Estimates for ideal, clean interfaces

InGaP2(100) [zincblende (110)] deposited on PrOI(001)
functional: ML-estimated r2SCAN+rVV10
W_sep: 0.2 J/m²